{"formula": "chalcopyrite LiAlTe2", "case": "Al_Te, optimal growth conditions for forming the defect", "xc": "ML-r2SCAN+rVV10 with HSE06 band edges", "remark": "further charges may be stable", "energy of defect formation with the Fermi level at the gap centre [eV]": 3.09}
{"formula": "Sr2SnSe4", "sg": "Ama2, no. 40", "case": "Sb_Sn, optimal growth conditions for forming the defect", "xc": "ML-r2SCAN+rVV10 with HSE06 band edges", "remark": "further charges may be stable", "energy of defect formation with the Fermi level at the gap centre [eV]": 0.68}